- GaP/In0.0625Ga0.9375As0.3125Sb0.6875, (001) orientation, at the in-plane lattice constant of GaAs: ML-HSE06 with spin–orbit coupling (remark: this method failed a lab check) ΔEc (In0.0625Ga0.9375As0.3125Sb0.6875 relative to GaP) 0.09 eV
- Cu8Be (I4/mmm), (301) surface: ML-DFT (r2SCAN) workfunction 4.95 eV
- LaIrPb (Pnma), (021) surface: ML-r2SCAN+rVV10 workfunction 3.34 eV
- LaScW2O8 (P-1, triclinic): ML-r2SCAN, quasi-harmonic to first order r2SCAN-calculated average linear thermal expansivity at room temperature 4.7 10⁻⁶/K
- Ti(0001) [P6_3/mmc]/WSe2(0001) [P6_3/mmc]: ML-r2SCAN+rVV10 with HSE06 band edges (remark: this method failed a lab check) φBn 0.60 eV
- Ni3RhAl4 (P4/mmm, tetragonal): ML-DFT (r2SCAN) K0 185 GPa
- amorphous Ge93P7 oxide: ML-DFT (r2SCAN) (remark: a learned potential made the glass) static dielectric constant 5.59
- Pm-3m LaCd(110) on Pnma NiSi(001): ML-r2SCAN+rVV10 (remark: this method failed a lab check) ideal work of separation (W_sep) 2.78 J m⁻²
- Nb6Co2CuSe12 (Pm, monoclinic): ML-r2SCAN+rVV10 K0 69 GPa
- NiP on Si(110), with segregated Pt: ML-DFT (r2SCAN) specific interfacial energy 0.48 J m⁻²
- Ti3TaNb (C2/m): ML-DFT (r2SCAN) K0 134 GPa
- Ge (Im-3m), dilute Sb solute: ML-DFT (r2SCAN) enthalpy of solution from the pure element 0.66 eV
- amorphous Al56Ni44 oxynitride with 17% N: ML-r2SCAN+rVV10 (remark: a learned potential made the glass) modulus of elasticity 142 GPa
- BaCd2As2 (P-3m1, trigonal), (01-12) slab, from the bulk band edges: ML-hybrid DFT (HSE06) valence band maximum below the vacuum level 3.91 eV
- amorphous yttrium-zirconium-tantalum-hydrogen (60 at.% Y, 22 at.% Zr, 3 at.% Ta and 15 at.% H): ML-DFT (r2SCAN) (remark: a learned potential made the glass; the modulus is about 15% above a fully relaxed glass's) modulus of elasticity 46.2 GPa
- SrNiB4 (I4/mmm, tetragonal): ML-DFT (r2SCAN) room-temperature resistivity 40.2 μΩ-cm
- BaNd2CoS5 (I4/mcm, tetragonal): ML-DFT (r2SCAN) average LTC at room temperature excluding isotope scattering, from r2SCAN Boltzmann transport calculations 1.51 W m⁻¹ K⁻¹
- Y2Sc2SnPt (P6_3/mmc, hexagonal), (20-21) slab: ML-DFT (r2SCAN) workfunction 3.33 eV
- ZnGa2O4(001)/Ru(0001) interface: ML-r2SCAN+rVV10 with HSE06 band edges φBn 1.16 eV
- Ni3Ru (Pm-3m, cubic), (221) slab: ML-DFT (r2SCAN) specific surface energy 2.41 J m⁻²
- amorphous Si60Al27P13 oxide: ML-DFT (r2SCAN) (remark: a learned potential made the glass) static dielectric constant 4.38
- Cs2Ti6O6N3 (P2_1/c, monoclinic): ML-DFT (r2SCAN) estimated band gap Eg 0.00 eV
- MgNiCo (Imma, orthorhombic), neutral V_Mg, Mg-rich: ML-DFT (r2SCAN) formation enthalpy 2.32 eV
- AlxGa1−xAs (x = 0.6875)/Al0.1875Ga0.8125As0.1875P0.8125, (001) orientation, at the in-plane lattice constant of GaAs: ML-HSE06 with spin–orbit coupling (remark: this method failed a lab check) ΔEv (Al0.6875Ga0.3125As relative to Al0.1875Ga0.8125As0.1875P0.8125) -0.05 eV